Surrogate-model predictions

Q: What does ML-predicted r2SCAN+rVV10 give for I-42d CuGaS2(110) on R3m RbIO3(11-20)?
A: The W_sep is 0.53 J m-2.

Q: What does ML-predicted r2SCAN+rVV10 give for Cr(110) [Im-3m] on top of CuInSe2(101) [I-42d] (remark: this method failed a lab check: work of separation)?
A: The W_sep is 2.26 J m-2.

Q: What does ML-predicted r2SCAN+rVV10 give for NbGa3(112) [I4/mmm] on top of YSi2(10-10) [P6/mmm]?
A: The W_sep is 1.88 J m-2.

Task: estimate the ML-predicted r2SCAN+rVV10 result for NbRu(111) [P4/mmm] on top of YZn(110) [Pm-3m].
Answer: W_sep 3.62 J m-2

Q: What does ML-predicted r2SCAN+rVV10 give for Pm-3m YPt3(100) on Pbcn FeAl3Si2(001)?
A: The W_sep is 5.32 J m-2.

Task: estimate the ML-predicted r2SCAN+rVV10 result for the TiAl(101)–YF3(001) interface (remark: this method failed a lab check: a work of adhesion's change between two substrates).
Answer: W_sep 0.74 J m-2

Q: What does ML-predicted r2SCAN+rVV10 give for the Pd(111)–ZrN(110) interface (remark: this method has passed no lab check, and failed one on pairs that react)?
A: The W_sep is 3.82 J m-2.

Task: estimate the ML-predicted r2SCAN+rVV10 result for MnIr(101) [P4/mmm] on top of Ta(111) [Im-3m].
Answer: W_sep 4.35 J m-2